Estimated by a model fitted to DFT

formula & method & remark & work of separation [J/m²] \\
\hline
FeSi-type PdGa (100) on a trirutile ZnSb$_2$O$_6$ (100) substrate & surrogate r²SCAN+rVV10 & this method failed a lab check: work of separation & 1.6 \\
Pm-3m ScAl3(100) on P-6m2 NbN(10-10) & surrogate r²SCAN+rVV10 & - & 3.3 \\
tetragonal TlInTe$_2$ (110) on a cubic CaO (100) substrate & surrogate r²SCAN+rVV10 & - & 0.4 \\
R-3m RbDyS2(10-11) on I-42d AgGaS2(110) & surrogate r²SCAN+rVV10 & - & 0.6 \\
hexagonal NdGa$_2$ (10-11) on a Td-TaIrTe$_4$ (001) substrate & surrogate r²SCAN+rVV10 & - & 0.9 \\
Ir(001) on Si3N4(10−10) (α-silicon nitride structure) & surrogate r²SCAN+rVV10 & this method failed its lab check & 3.2 \\
cubic LaB$_6$ (111) on an orthorhombic FeP$_2$ (001) substrate & surrogate r²SCAN+rVV10 & this method failed a lab check: work of separation & 2.3 \\
NaCl-type PaAs (100) on a tetragonal Hf$_2$Si (001) substrate & surrogate r²SCAN+rVV10 & - & 3 \\
Im-3m W(111) on R-3m HgIn(11-20) & surrogate r²SCAN+rVV10 & - & 2.8 \\
B1 ThSe (100) on an emplectite BiCuS$_2$ (001) substrate & surrogate r²SCAN+rVV10 & this method failed a lab check: work of separation & 2 \\
cubic LuMg (100) on a tetragonal Pd$_4$Se (110) substrate & surrogate r²SCAN+rVV10 & - & 5.2 \\
trigonal Ti$_3$O (0001) on a hexagonal NbSe$_2$ (0001) substrate & surrogate r²SCAN+rVV10 & - & 3.1 \\
Hf (0001) on top of rock salt-type TiC (110) & surrogate r²SCAN+rVV10 & this method has passed no lab check, and failed one on pairs that react & 4.9 \\
hexagonal Be (0001) on a rhombohedral MgAl$_2$Se$_4$ (0001) substrate & surrogate r²SCAN+rVV10 & this method failed a lab check: work of separation & 0.2 \\
V (110) on top of rock salt-type ZrC (110) & surrogate r²SCAN+rVV10 & this method has passed no lab check, and failed one on pairs that react & 5 \\
orthorhombic Ta$_5$B$_6$ (010) on a cubic GaP (110) substrate & surrogate r²SCAN+rVV10 & this method failed a lab check: work of separation & 2.5 \\
orthorhombic CuSbS$_2$ (001) on an orthorhombic Sr$_3$Sn$_2$O$_7$ (100) substrate & surrogate r²SCAN+rVV10 & - & 0.6 \\
wurtzite CuI (10-10) on a cubic K$_2$SnCl$_6$ (111) substrate & surrogate r²SCAN+rVV10 & - & 0.2 \\
hexagonal Hf$_3$Al$_3$C$_5$ (0001) on a cubic Fe (111) substrate & surrogate r²SCAN+rVV10 & - & 3.1 \\
Pt3Sn(111) on B-ended ScB2(0001) (aluminium diboride structure) & surrogate r²SCAN+rVV10 & this method has passed no lab check, and failed one on pairs that react & 3.7 \\
hexagonal Be (0001) on a tetragonal AgGaSe$_2$ (110) substrate & surrogate r²SCAN+rVV10 & this method failed a lab check: work of separation & 0.9 \\
face-centered cubic Pt (100) on a sodalite-type Ca$_4$Al$_6$O$_{13}$ (100) substrate & surrogate r²SCAN+rVV10 & this method failed a lab check: work of separation & 1 \\
hexagonal LaZn$_5$ (0001) on a trigonal CaMg$_2$N$_2$ (0001) substrate & surrogate r²SCAN+rVV10 & this method failed a lab check: work of separation & 1.3 \\
L12 ScRh$_3$ (110) on a monoclinic Pb$_2$O$_3$ (100) substrate & surrogate r²SCAN+rVV10 & this method failed a lab check: work of separation & 2.5 \\